At the ML-r2SCAN level, promethium oxide [Pmna] shows a shear modulus of 50 GPa.
According to ML-PBEsol, the (111) surface of TiMnCo4In2 [P4/mmm] has a work function Φ of 4.25 eV.
At the ML-r2SCAN level, Pr2Pd2Pb [P4/mbm] shows a ΔHf of -0.86 eV/atom.
According to ML-r2SCAN, Mg2PdO4 [I4/mmm] has a ΔHf of -1.74 eV/atom.
According to ML-r2SCAN with HSE06 band edges, ErGa2 on top of AlN(000-1) (remark: this method failed a lab check; 4f levels left out) has an electron injection barrier of 2.43 eV.
At the ML-r2SCAN level, ZrPd3 on AlGaSb2(001) shows an interface energy E_int of 0.68 J/m2.
According to ML-r2SCAN+rVV10, melt-quenched amorphous B2O3-Al2O3-P2O5-Li2O (molar ratio 55:20:15:10) (remark: a learned potential made the glass) has a ΔEf of -2.64 eV/atom.
According to ML-r2SCAN, CaTa4O8 [Pmm2] has a ΔHf of -2.90 eV/atom.
According to ML-r2SCAN, Fe4GaPd3 [Cmmm] has a bulk modulus B0 of 168 GPa.
According to ML-r2SCAN, SrCaSc2O5 [Pnma] has an effective hole mass of 1.89 m_0.
According to ML-PBEsol, the SiGe2(110) surface [Pmmn] has an E_surf of 1.18 J/m2.
According to ML-GW (G0W0@HSE06), copper(I) sulfide [Imma] has an estimated E_gap of 1.04 eV.
According to ML-r2SCAN, La6Au5Ge [Immm] has an unscreened plasma frequency of 3.31 eV.
At the ML-r2SCAN level, the ZnGaAlSiP4(100) surface [Pc] shows an E_surf of 0.92 J/m2.
At the ML-r2SCAN+rVV10 level, Pb2Te5 (2L) (remark: this method failed a lab check) shows an interfacial work of separation of 0.365 J/m2.
At the ML-r2SCAN with HSE06's shift level, amorphous As74Ga19W7 oxide (remark: a learned potential made the glass; this method failed a lab check) shows an estimated Tauc-plot optical bandgap of 4.35 eV.
According to ML-r2SCAN, SrYScTe4 [P2/m] has a r2SCAN-BTE orientationally averaged lattice thermal conductivity at 300 K in the isotopically pure limit of 2.91 W/(m K).
According to ML-r2SCAN, PuNi2Ca10 [Cmcm] has an estimated E_gap of 0.00 eV.
According to ML-r2SCAN, Ga2SbAsSe2 [P3m1] has a r2SCAN-BTE orientationally averaged lattice thermal conductivity at 300 K in the isotopically pure limit of 10.4 W/(m K).
According to ML-HSE06, the Va_Si defect in barium zinc orthosilicate [Cm] (remark: further charges may be stable) has an acceptor ionization energy (0/-) of 2.61 eV.
According to ML-r2SCAN, Zr3Ti21C20 [P2/m] has a bulk modulus B0 of 219 GPa.
According to ML-r2SCAN+rVV10 with HSE06 band edges, the NaO(10-10)/ThO2(110) heterojunction has a valence band discontinuity ΔEv (positive if higher in NaO) of 0.71 eV.
At the ML-r2SCAN level, Sm3Au2Sn4 [C2/m] (remark: 4f levels left out) shows an estimated E_gap of 0.00 eV.
At the ML-r2SCAN level, La3Mn2Ge7 [Cmmm] shows a ΔHf of -0.57 eV/atom.